Properties predicted by machine learning for known or invented materials (not calculations)

Task: estimate the ML-r²SCAN result for a dilute Si solute in Ti (P63/mmc).
Answer: enthalpy of solution from the pure element -1.4 eV

Task: estimate the ML-r²SCAN+rVV10 with HSE06 band edges result for a fcc Ni(100) contact to rhombohedral NaYS2(10-14) (remark: this method failed a lab check).
Answer: Φ_Bn 0.6 eV